{"compound": "GaIn2Cu3Se6", "space_group": "C2", "system": "Sc on the Cu site", "method": "an ML model of the study of a defect (r2SCAN, against HSE06's band edges)", "remark": "further charges may be stable", "defect formation energy (DFE) with EF at the center of the band gap, under defect-favoring growth conditions [eV]": 1.4}
{"compound": "Cu2InBSe4", "space_group": "I-4", "system": "Cl on Se's site, in the growth that favours it most", "method": "ML-r2SCAN with HSE06 band edges", "remark": "further charges may be stable", "defect formation energy at mid-gap [eV]": 1.2}
{"compound": "N2S3O2", "space_group": "C2/c", "system": "H in an interstitial position", "method": "an ML model of the study of a defect (r2SCAN+rVV10, against HSE06's band edges)", "remark": "further charges may be stable", "defect formation energy (DFE) with EF at the center of the band gap, under defect-favoring growth conditions [eV]": 1.0}
{"compound": "AGS", "space_group": "Cc", "system": "Cl on the S site, under the most favorable growth conditions for the defect", "method": "ML-r2SCAN with HSE06 band edges", "remark": "further charges may be stable", "defect formation energy at mid-gap [eV]": 0.7}
{"compound": "benitoite-type BaSi4O9", "system": "B on the O site, under the most favorable growth conditions for the defect", "method": "ML-r2SCAN with HSE06 band edges", "remark": "further charges may be stable", "defect formation energy at mid-gap [eV]": 4.3}
{"compound": "SnSr3Te4", "space_group": "R-3m", "system": "Te vacancy defect, under the most favorable growth conditions for the defect", "method": "ML-r2SCAN+rVV10 with HSE06 band edges", "remark": "further charges may be stable", "defect formation energy at mid-gap [eV]": 2.6}
{"compound": "In3Ga5O12", "space_group": "Cm", "system": "In vacancy, in the growth that favours it most", "method": "ML-r2SCAN with HSE06 band edges", "remark": "further charges may be stable", "defect formation energy at mid-gap [eV]": 5.6}
{"compound": "AlAs", "space_group": "Pbca", "system": "Pd on Al's site, in the growth that favours it most", "method": "ML-r2SCAN with HSE06 band edges", "remark": "further charges may be stable", "defect formation energy at mid-gap [eV]": 2.4}
{"compound": "VLi3Se2S2", "space_group": "Cmm2", "system": "antisite S on the Li sublattice, under the most favorable growth conditions for the defect", "method": "ML-r2SCAN+rVV10 with HSE06 band edges", "remark": "further charges may be stable", "defect formation energy at mid-gap [eV]": 1.6}
{"compound": "Ni3BaF8", "space_group": "Pm-3m", "system": "Ba vacancy defect, under the most favorable growth conditions for the defect", "method": "ML-r2SCAN with HSE06 band edges", "remark": "further charges may be stable", "defect formation energy at mid-gap [eV]": -0.4}
{"compound": "CdBaF4", "space_group": "I4_1/a", "system": "Al in an interstitial position, under the most favorable growth conditions for the defect", "method": "ML-r2SCAN with HSE06 band edges", "remark": "further charges may be stable", "defect formation energy at mid-gap [eV]": -0.7}
{"compound": "ordered Mg0.9375Zn0.0625Se0.5S0.5", "space_group": "Fmm2", "system": "Li on the Zn site, under the most favorable growth conditions for the defect", "method": "ML-r2SCAN+rVV10 with HSE06 band edges", "remark": "further charges may be stable", "defect formation energy at mid-gap [eV]": 0.2}